A fitted model's guesses for real and hypothetical materials (not calculations).

Fr2CsBe2ZnF9 (Pnma), (011) surface plane, from the bulk band edges / ML-hybrid DFT (HSE06) / VBM depth below vacuum: 8.3 eV
MoAsO4 (Cc), (010) surface plane, from the bulk band edges / ML-r2SCAN+U / VBM depth below vacuum: 6.1 eV
thallium cadmium chloride (TlCdCl3) (Pnma), (301) surface plane, from the bulk band edges / ML-hybrid DFT (HSE06) / VBM depth below vacuum: 7.3 eV
Zn2Sn3O8 (C2/m), (111) surface, from the bulk band edges / ML-hybrid DFT (HSE06) / VBM depth below vacuum: 8.1 eV
Yb6Al4Ge3Te5S4 (Pmn2_1), (010) surface plane, from the bulk band edges / ML-hybrid DFT (HSE06) / VBM depth below vacuum: 4.5 eV
Na2UGeO6 (P42/m), (100) surface, from the bulk band edges / ML-hybrid DFT (HSE06) / VBM depth below vacuum: 7.0 eV
Cd3PbTe4 (I-42m), (102) surface, from the bulk band edges / ML-r2SCAN+rVV10 / VBM depth below vacuum: 5.3 eV
Ba4Ta2WO12 (R3m), (10-17) surface plane, from the bulk band edges / ML-hybrid DFT (HSE06) / VBM depth below vacuum: 6.4 eV
La4HfTiNb2O6N6 (P1), (110) surface plane, from the bulk band edges / ML-DFT (r2SCAN) / VBM depth below vacuum: 4.4 eV
Hf2Mg3TiN6 (R-3), (11-26) surface plane, from the bulk band edges / ML-DFT (r2SCAN) / VBM depth below vacuum: 4.3 eV
TlSb4F13 (P2/m), (131) surface plane, from the bulk band edges / ML-DFT (r2SCAN) / VBM depth below vacuum: 7.5 eV
In2GeSe (I-42d), (110) surface plane, from the bulk band edges / ML-DFT (r2SCAN) / VBM depth below vacuum: 5.0 eV